Estimates, from a fitted model

Properties of Eu$_{0.5}$Sb$_{0.5}$PS$_3$
ML-estimated band gap: 1.60 electron volts
The ML-estimated volume per atom exhibited by SnH$_9$BrC$_3$ is 12.15 Å³ per atom.
The standard ML-estimated Debye temperature of nickel dihydride (NiH$_2$) is 580 K.
In contrast, monoclinic Sc$_5$I$_{11}$ (P2$_1$/m, #11) has an ML-estimated band gap energy of 1.0 eV.
The ML-estimated fundamental gap characteristic of rhombohedral PrPSe$_3$ (R$\bar{3}$, #148) is 2.2 eV.
tetragonal Cs$_5$Mn$_5$Se$_{12}$ (P$\bar{4}$, #81): ML-estimated lattice constant c = 9.96 Å
Mg$_{0.99}$Mn$_{0.01}$O$_2$H$_2$ has an ML-estimated C_12 of approximately 41.1 GPa.
AgH [Fm-3m] shows an ML-estimated elastic constant C12 of around 61 GPa.
The accepted ML-estimated E_g of cubic LiZn$_{0.75}$Mg$_{0.25}$P (F$\bar{4}$3m, #216) is 1.9 eV.
Datasheet — KTiBr3
ML-estimated melting point ........ 760 K
The ML-estimated phonon thermal conductivity associated with LuTiSn is 10 W/(m K).
Similarly, the ML-estimated refractive index of Rb$_6$PrCd$_3$Cl$_{15}$ is 1.6.